Calculated results with some random noise added

With approximate HSE06 hybrid DFT, we obtain for a defect pair of O-site N and Hf-site Sn in monoclinic HfO₂ (remark: the host may rearrange around N_O–Sn_Hf(+5); N_O(+5) may not be converged) a binding energy (positive = bound) for N_O[5+] + Sn_Hf[0] -> (N_O–Sn_Hf)[5+] of -0.02 eV.

Calculations on B on C's site next to Cl on C's site in 4H-SiC (P63mc) with approximate HSE06 hybrid DFT yield a binding energy (positive = bound) for B_C[1-] + Cl_C[1-] -> (B_C–Cl_C)[2-] of 0.17 eV.